Rough figures, taken from calculations and perturbed at random.

Q: What is the approximate HSE06 complex binding energy (energy cost of separating the pair) for neutral pair from neutral constituents for Cl on O's site next to La on Al's site in α-Al2O3 (R-3c)? A: about 0.50 eV.
In approximate HSE06, the complex binding energy (energy cost of separating the pair) for neutral pair from neutral constituents associated with a C substitutional on As paired with a Si substitutional on Ga in CuAu-I ordered As2GaIn (P-4m2, modeled as an ordered alloy) (remark: C_As–Si_Ga(0) can rearrange into a lower defect) is 1.4 eV.
Going by approximate HSE06, the complex binding energy (energy cost of separating the pair) for neutral pair from neutral constituents for a F substitutional on O paired with a Li substitutional on Ga in beta-Ga2O3 should be 4.14 eV.
Turning to an As substitutional on N paired with Li at an interstitial site in GaN, the approximate HSE06 complex binding energy (energy cost of separating the pair) for neutral pair from neutral constituents amounts to about 0.77 eV.
The approximate HSE06 data give the complex binding energy (energy cost of separating the pair) for neutral pair from neutral constituents for Hf on Zr's site next to a vacancy of Zr in monoclinic ZrO2 (P21/c) (remark: the host may rearrange around Hf_Zr–v_Zr(0); Hf_Zr–v_Zr can rearrange into a lower defect; the host may rearrange around v_Zr(0); v_Zr can rearrange into a lower defect) as about -0.17 eV.
In the case of a Fe substitutional on Ga paired with Be at an interstitial site in GaN, the complex binding energy (energy cost of separating the pair) for neutral pair from neutral constituents from approximate HSE06 is about 2.53 eV.
With the approximate HSE06 functional, the complex binding energy (energy cost of separating the pair) for neutral pair from neutral constituents for a Si substitutional on In paired with a missing P atom in InP works out to about 0.5 eV.
For the complex binding energy (energy cost of separating the pair) for neutral pair from neutral constituents for a F substitutional on O paired with a Sn substitutional on Zn in OZn, the approximate HSE06 value is about 0.68 eV.
For a N substitutional on S paired with H at an interstitial site in 2H-MoS2, the complex binding energy (energy cost of separating the pair) for neutral pair from neutral constituents expected from approximate HSE06 is about 3.59 eV.
Within the approximate HSE06 approximation, the complex binding energy (energy cost of separating the pair) for neutral pair from neutral constituents for Zn at a substitutional site paired with Zn at a substitutional site in Si takes the value 1.61 eV.
The approximate HSE06 prediction for the complex binding energy (energy cost of separating the pair) for neutral pair from neutral constituents of an In substitutional on Hf paired with a Sn substitutional on Hf in monoclinic HfO2 is about -0.12 eV.
